HfTiRh2Bi2 (Pm), T = 300 K / ML-r²SCAN / median phonon group velocity (heat-carrying modes) 2.06 km s⁻¹
BaVO2(PO4) (P21/c), T = 300 K / ML-r²SCAN / median phonon group velocity (heat-carrying modes) 2.39 km s⁻¹
Li3InS3 (C2/m), at 300 K / ML-r²SCAN+rVV10 / median phonon group velocity (heat-carrying modes) 2.41 km s⁻¹
perovskite PrScO3, T = 300 K / ML-r²SCAN / median phonon group velocity (heat-carrying modes) 3.34 km s⁻¹
Zn8SnSe2S7 (C2/m), T = 300 K / ML-r²SCAN+rVV10 / median phonon group velocity (heat-carrying modes) 2.10 km s⁻¹
Zn5B2O8 (I-4m2), T = 300 K / ML-r²SCAN / median phonon group velocity (heat-carrying modes) 3.20 km s⁻¹
BaMg3TiN4 (Cm), T = 300 K / ML-r²SCAN / median phonon group velocity (heat-carrying modes) 3.38 km s⁻¹
SrSn2TeO6 (C2/c), at 300 K / ML-r²SCAN / median phonon group velocity (heat-carrying modes) 2.10 km s⁻¹
La3BW3O15 (R3), T = 300 K / ML-r²SCAN / median phonon group velocity (heat-carrying modes) 2.00 km s⁻¹
Li2BeSiS4 (I-42m), at 300 K / ML-r²SCAN / median phonon group velocity (heat-carrying modes) 3.65 km s⁻¹
PtGeS4 (C2/m), T = 300 K / ML-r²SCAN / median phonon group velocity (heat-carrying modes) 3.23 km s⁻¹
K6SrCaTiO10 (I4mm), T = 300 K / ML-r²SCAN / median phonon group velocity (heat-carrying modes) 2.77 km s⁻¹